# Properties predicted by machine learning for real and hypothetical materials (not first-principles results)

According to an ML model of the study of a defect (r2SCAN, against HSE06's band edges, with one trapped carrier's self-interaction removed), an Y interstitial (Y<sub>i</sub>) in Zn<sub>3</sub>Mo<sub>2</sub>O<sub>9</sub> (P2<sub>1</sub>/m, #11) (remark: further charges may be stable) has an E<sub>form</sub> (mid-gap Fermi level, growth conditions favoring the defect) of 2.39 eV.
According to ML-r²SCAN, BaSrLa2Sc2SnRu2As2S8 (I4mm) has a heat of formation of -1.71 eV/atom.
At the ML-r2SCAN+rVV10 level, PrMoO<sub>4</sub>Br (P-1, #2) shows a mean κ<sub>lat</sub> at 300 K with no phonon–isotope scattering (r2SCAN phonon BTE) of 1.26 W/mK.
At the ML-r2SCAN+rVV10 level, Y<sub>0.43</sub>Si<sub>0.34</sub>B<sub>0.23</sub>O<sub>1.67</sub> glass (remark: a learned potential made the glass) shows an energy of formation of -3.29 eV/atom.
At the ML-r2SCAN+rVV10 level, amorphous La31Zr30Hf29Si10 oxide (remark: a learned potential made the glass) shows an energy of formation of -3.67 eV/atom.
According to ML-r2SCAN+U+rVV10, ScI<sub>2</sub> (C2/m, #12) (remark: without LO-TO splitting) has a highest-frequency Γ mode without LO–TO splitting of 237 cm⁻¹.
At the ML-HSE06 level, Cs2TlBr3 (C2/m) shows an estimated bandgap energy of 4.58 eV.
At the ML-HSE06 level, ordered W<sub>0.5</sub>Mo<sub>0.5</sub>Se<sub>1.5</sub>S<sub>0.5</sub> (P-6m2, #187) shows a high-frequency dielectric constant ε<sub>∞</sub> of 11.8.
At the ML-r²SCAN level, CaSc<sub>2</sub>F<sub>8</sub> (C2/m, #12) shows a r2SCAN high-frequency relative permittivity of 2.52.
At the ML-r²SCAN level, the (111) CrSc<sub>5</sub>O<sub>8</sub> surface (C2, #5) shows a surface energy per unit area of 1.28 J/m².
At the ML-HSE06 level, Tl<sub>2</sub>AgAuHfTe<sub>4</sub> (Pccm, #49) shows an estimated bandgap energy of 0.87 eV.
According to ML-HSE06, K3YSb2O6 (P-3m1) has an estimated bandgap energy of 3.88 eV.